Estimates from a network trained on simulations for known or invented materials (not calculations):

With ML-HSE06 + spin-orbit coupling, we obtain for an AlAs1−xSbx (x = 0.8125)/InxGa1−xSb (x = 0.1875) heterostructure grown on GaSb(110) (remark: this method failed a lab check) a valence-band edge of AlAs0.1875Sb0.8125 above that of In0.1875Ga0.8125Sb of -0.62 eV.

Calculations on In0.5625Al0.4375As/GaSb on Al0.1875Ga0.8125As(001) with ML-HSE06 + spin-orbit coupling (remark: this method failed a lab check) yield a valence-band edge of In0.5625Al0.4375As above that of GaSb of -1.19 eV.

Calculations on a ZnxMg1−xS (x = 0.6875)/In0.125Al0.8125Ga0.0625As heterostructure grown on Zn0.6875Mg0.3125S(001) with ML-HSE06 + spin-orbit coupling (remark: this method failed a lab check) yield a valence-band edge of Zn0.6875Mg0.3125S above that of In0.125Al0.8125Ga0.0625As of -1.75 eV.

With ML-HSE06 + spin-orbit coupling, we obtain for a Si0.15625Ge0.78125Sn0.0625/GaAs1−xSbx (x = 0.5) heterostructure grown on Si0.96875Sn0.03125(001) (remark: this method failed a lab check) a valence-band edge of Si0.15625Ge0.78125Sn0.0625 above that of GaAs0.5Sb0.5 of -0.03 eV.